Within ML-r2SCAN+rVV10, a silicon diselenide (100)/Y$_2$BiO$_2$(101) junction (remark: this method failed a lab check) is found to have a work of separation W$_{sep}$ of 0.47 J m⁻². Within ML-r2SCAN+rVV10, a cubic carbon(100)/trigonal praseodymium(III) oxide (0001) junction (remark: this method failed a lab check) is found to have a work of separation W$_{sep}$ of 2.26 J m⁻². Within ML-r2SCAN+rVV10, a lead sulfide (111)/antimony(01$\bar{1}$5) junction, coincidence cell 4 (remark: this method failed a lab check) is found to have a work of separation W$_{sep}$ of 0.36 J m⁻². a Zr$_2$Se(010)/hafnium(0001) junction was studied in ML-r2SCAN+rVV10 (remark: this method failed a lab check), where its work of separation W$_{sep}$ equals 3.17 J m⁻². Within ML-r2SCAN+rVV10, a tantalum diarsenide (20$\bar{1}$)/magnesium antimonate (101) junction (remark: this method failed a lab check) is found to have a work of separation W$_{sep}$ of 1.33 J m⁻². Within ML-r2SCAN+rVV10, an aluminum(111)/BiAlO$_3$(11$\bar{2}$0) junction (remark: this method failed a lab check) is found to have a work of separation W$_{sep}$ of 2.01 J m⁻². a tantalum pentoxide (100)/boron(10$\bar{1}$1) junction was studied in ML-r2SCAN+rVV10 (remark: this method failed a lab check), where its work of separation W$_{sep}$ equals 2.59 J m⁻². a strontium nitride bromide (10$\bar{1}$1)/ZnO$_2$H$_2$(001) junction was studied in ML-r2SCAN+rVV10 (remark: this method failed a lab check), where its work of separation W$_{sep}$ equals 1.01 J m⁻². an yttrium oxyfluoride (0001)/SrTl(100) junction was studied in ML-r2SCAN+rVV10 (remark: this method failed a lab check), where its work of separation W$_{sep}$ equals 0.51 J m⁻². Within ML-r2SCAN+rVV10, a thorium(111)/nickel ditelluride (0001) junction (remark: this method failed a lab check) is found to have a work of separation W$_{sep}$ of 2.11 J m⁻². a cubic cadmium selenide (110)/tetragonal molybdenum dioxide (001) junction, coincidence cell 3 was studied in ML-r2SCAN+rVV10 (remark: this method failed a lab check), where its work of separation W$_{sep}$ equals 0.73 J m⁻². a sodium hydride (100)/zirconium trisulfide (001) junction was studied in ML-r2SCAN+rVV10 (remark: this method failed a lab check), where its work of separation W$_{sep}$ equals 0.23 J m⁻².